Estimates from a network trained on simulations (not simulated directly).

## monoclinic KSb₃O₅ (P2₁/c, #14), (100) surface plane
ML-r²SCAN results
ionization energy: 5.2 eV

## monoclinic Bi₂Ag₂LiCs₃ (C2/m, #12), (201̄) surface plane
ML-r²SCAN results
ionization energy: 2.4 eV